Surrogate-model predictions

formula, space group, case, functional, remark, result
2H-molybdenum disulfide, -, tungsten–yttrium defect pair (W(Mo)–Y(Mo)), ML-predicted HSE06, -, binding energy of the complex (positive if bound) for neutral defects -0.04 eV
anatase titanium dioxide, I41/amd, "migration of the molybdenum interstitial, 2+ charge state", ML-predicted HSE06, -, migration barrier 1.54 eV
cadmium telluride (CdTe), -, "migration of the indium interstitial, 1+ charge state", estimated r2SCAN, -, migration barrier 0.87 eV
cubic boron arsenide, -, gallium–selenium defect pair (Ga(B)–Se(As)), ML-HSE06, shallow levels aren't counted, ε(1+/1-) − E_v 1.74 eV
TiSi2, Fddd, "C migration by the vacancy mechanism, C54, on Si's site, paired with a vacancy of Si", estimated r2SCAN, -, migration barrier 1.4 eV
monoclinic ZrO2, P21/c, Li on Zr's site next to S on O's site, surrogate HSE06, shallow levels aren't counted, ε(5+/3+) − E_v 1.21 eV
SnO2, P42/mnm, "vanadium migration by the interstitial mechanism, rutile, charge +5", ML-predicted r2SCAN, -, migration barrier 0.68 eV
Al2O3, R-3c, "Bi migration by the interstitial mechanism, corundum, charge +1", ML-predicted r2SCAN, -, migration barrier 1.97 eV
β-gallium oxide, -, magnesium–phosphorus defect pair (Mg(Ga)–P(O)), ML-predicted HSE06, -, binding energy of the complex (positive if bound) for Mg(Ga)¹⁻ + P(O)¹⁺ → (Mg(Ga)-P(O))⁰ 0.2 eV
zinc-blende SiGe, F-43m, "Zn on Si's site next to interstitial F, an ordered alloy", ML-HSE06, shallow levels aren't counted, ε(1-/3-) − E_v 1.09 eV
gallium nitride (GaN), -, arsenic–tungsten defect pair (As(N)–W(Ga)), surrogate HSE06, shallow levels aren't counted, ε(1+/0) − E_v 2.81 eV
monoclinic HfO2, P21/c, Nb on Hf's site next to interstitial Mn, estimated HSE06, -, binding energy of the complex (positive if bound) for E_F at the CBM 0.19 eV